Approximate values from a learned model for real and hypothetical materials (not first-principles results):

According to ML-r²SCAN, K2TiTl2Ni2O6 (space group P43212) (at 300 K) has a phonon thermal conductivity of the isotopically pure crystal of 0.8 W/mK.
At the ML-r²SCAN level, trigonal Al₂Mg₂Se₄S (space group P3m1) (at 300 K) shows a phonon thermal conductivity of the isotopically pure crystal of 7 W/mK.
According to ML-r²SCAN, tetragonal CdCuLiSiS₄ (space group I-4) (at 300 K) has a phonon thermal conductivity of the isotopically pure crystal of 5 W/mK.
At the ML-r2SCAN+rVV10 level, cubic lutetium sesquisulfide (space group Ia-3) (at 300 K) shows a phonon thermal conductivity of the isotopically pure crystal of 6 W/mK.
According to ML-r²SCAN, tetragonal Y₂Au₂AlSb (yttrium gold aluminum antimonide) (space group I-42d) (at 300 K) has a phonon thermal conductivity of the isotopically pure crystal of 4 W/mK.
According to ML-r²SCAN, SrBr2·2H2O (space group C2/c) (at 300 K) has a phonon thermal conductivity of the isotopically pure crystal of 1.1 W/mK.
At the ML-r²SCAN level, monoclinic NaTa₃O₈ (sodium tantalum oxide) (space group C2/c) (at 300 K) shows a phonon thermal conductivity of the isotopically pure crystal of 4 W/mK.
According to ML-r2SCAN+U, Cs9Fe2O8 (space group Amm2) (at 300 K) has a phonon thermal conductivity of the isotopically pure crystal of 0.5 W/mK.
According to ML-r2SCAN+rVV10, monoclinic PaCsOSe₂ (space group P2₁/m) (at 300 K) has a phonon thermal conductivity of the isotopically pure crystal of 1.0 W/mK.
According to ML-r2SCAN+rVV10, monoclinic Si₃Se₄ (space group Pm) (at 300 K) has a phonon thermal conductivity of the isotopically pure crystal of 2.8 W/mK.
At the ML-r2SCAN+rVV10 level, CaAl2SiS6 (space group Cmce) shows a lattice contribution to the thermal conductivity at 300 K (directional average, single isotope per element, r2SCAN + BTE) of 1.9 W/mK.
According to ML-r2SCAN+rVV10, tetragonal RuPbTl₃S₄I (space group P4₁) (temperature: 300) has a lattice contribution to the thermal conductivity at 300 K (directional average, single isotope per element, r2SCAN + BTE) of 0.4 W/mK.